Note that the room-temperature ML-estimated energy gap of Ge$_{0.3}$Sn$_{0.7}$Sb$_2$Te$_4$ is 0.24 eV.

Note that the room-temperature ML-estimated energy gap of TbHfAgSe$_4$ is 1.24 eV.

Note that the room-temperature ML-estimated energy gap of Zn$_{0.84}$Cd$_{0.16}$Te is 2.19 eV.

Note that the room-temperature ML-estimated energy gap of Ca2LaTa0.9Nb0.1O6 is 4.39 eV.

Note that the room-temperature ML-estimated energy gap of Na$_2$SnF$_6$ is 6.96 eV.

Note that the room-temperature ML-estimated energy gap of I0.1Cl0.9 is 2.17 eV.

Note that the room-temperature ML-estimated energy gap of Al$_{0.005}$Se$_2$W$_{0.995}$ is 1.68 eV.

Note that the room-temperature ML-estimated energy gap of InP$_{0.8}$Sb$_{0.2}$ is 1.09 eV.